Machine-learning estimates, not calculations

ML-estimated DFT-HSE06 run on β-gallium oxide, missing Ga atom neighboring Sr substituting for Ga (remark: shallow levels aren't counted) finished: (3-/4-) level relative to the valence band maximum = 2.66 eV